Calculated results with some random noise added

Q: What does approximate HSE06 give for Mg on Hf's site next to interstitial Cu in monoclinic HfO2?
A: The -1/-3 level relative to the VBM is 5.22 eV.

Q: What does approximate HSE06 give for the Y_Zr substitutional defect immediately neighbouring W occupying one Hf site in HfZrO4 (Pc) (an ordered alloy)?
A: The transition level above valence band (-1/-2) is 4.33 eV.